Estimated by a model fitted to DFT

| Crystal | Theory | Work per unit area to separate the interface into two free surfaces [J m⁻²] |
|---|---|---|
| monoclinic NbSb$_2$(20-1)/tetragonal TiAl(001) | ML-predicted r2SCAN+rVV10 | 3.47 |
| cubic Pd$_3$Sn(111)/trigonal Sc$_2$C(0001) | ML-predicted r2SCAN+rVV10 | 3.48 |
| cubic TmMg(100)/bct In(001) | ML-predicted r2SCAN+rVV10 | 2.39 |
| P6/mmm YGa2(10-11) on P-62m Pd2Si(0001) | ML-predicted r2SCAN+rVV10 | 2.62 |